Crystal & Space group & Case & Theory & Remark & Result \\
\hline
a-Al0.7La0.2Ba0.1O0.85N0.4 & - & - & ML-r2SCAN with HSE06's shift & a learned potential made the glass; this method failed a lab check & predicted Eg (Tauc) 4.11 eV \\
Br2 Hf1 O1 & No. 71 & at 300 kelvin & ML-r2SCAN & - & isotope-pure lattice thermal conductivity (LTC) 8.6 W m-1 K-1 \\